Approximate values: calculated results with some random noise added.

For substitutional Be on the Ga site complexed with substitutional As on the N site in gallium mononitride (remark: As_N–Be_Ga(+4) can rearrange into a lower defect; As_N–Be_Ga(+4) has rearranged away from the named sites; As_N–Be_Ga(+4) may not be converged; As_N–Be_Ga can rearrange into a lower defect), the approximate hybrid DFT (HSE06) E<sub>bind</sub> for As<sub>N</sub><sup>+</sup> + Be<sub>Ga</sub><sup>0</sup> + 3 h⁺ ⇌ (As<sub>N</sub>–Be<sub>Ga</sub>)<sup>4+</sup> (energy released on pairing) is 2.6 eV.
In approximate DFT (r2SCAN), the work of separation W<sub>sep</sub> without relaxation associated with TiZr on top of a-ZrO<sub>2</sub> (remark: a learned potential made the glass) is 4.12 J m⁻².
Entry for interstitial Mo (Mo<sub>i</sub>) diffusion in yttrium oxide fluoride (R-3m, rhombohedral, +2 charge state) (remark: In r2SCAN the search met a form with two or more host atoms on other elements' sites, 3.9 eV under the path's top; The program warned of excitonic_instability at the lowest form or on the highest hop, so an electronic state may not be the lowest): approximate DFT (r2SCAN) upper limit on E<sub>mig</sub> for 3D diffusion = 6.03 eV.
Evaluating the solute–vacancy binding energy E<sub>b</sub> (E<sub>b</sub> > 0 for attraction) for the vanadium–vacancy pair moving on the Pt sublattice in platinum (remark: In r2SCAN the guest polarises the host, so that the supercell has 14 Bohr magnetons at the lowest form, and 4 at the saddle) with approximate DFT (r2SCAN) gives about 0.13 eV.
For the migration barrier for 3D diffusion for the F–vacancy pair moving on the O sublattice in magnesium monoxide (+1 charge state) (remark: At the highest saddle the closed shell isn't the lowest electronic state), the approximate hybrid DFT (HSE06) value is 4.20 eV.
For P21/c Ag2SiS3(001) on F-43m HoNiSb(110) (remark: 4f levels left out), the valence-band edge of Ag<sub>2</sub>SiS<sub>3</sub> above that of HoNiSb at the approximate r2SCAN+rVV10 with HSE06 band edges level of theory is -2.35 eV.
Within the approximate hybrid DFT (HSE06) approximation, the band offset shift (In<sub>0.5</sub>Al<sub>0.5</sub>As − InP) for N in place of As or P at the interface of In0.5Al0.5As on InP(001) (1.43×10¹⁴ per cm²) takes the value 0.00 eV.
With exchange and correlation described by approximate hybrid DFT (HSE06), the E<sub>bind</sub> for Cl<sub>C</sub><sup>2+</sup> + P<sub>C</sub><sup>+</sup> ⇌ (Cl<sub>C</sub>–P<sub>C</sub>)<sup>3+</sup> (energy released on pairing) for substitutional P on the C site complexed with substitutional Cl on the C site in 4H-carborundum (P6<sub>3</sub>mc) is -0.77 eV.
The approximate hybrid DFT (HSE06) E(solute at interface) − E(solute in bulk GaAs) for Al- or Ga-site Cd at the Al<sub>0.5</sub>Ga<sub>0.5</sub>As-on-GaAs(001) interface (1.56×10¹⁴ atoms/cm²) is 0.03 eV.
We consider tetragonal PtS (101) on top of orthorhombic Si<sub>2</sub>CN<sub>4</sub> (100), for which the approximate r2SCAN+rVV10 with HSE06 band edges valence-band edge of PtS above that of Si<sub>2</sub>CN<sub>4</sub> is about 1.32 eV.
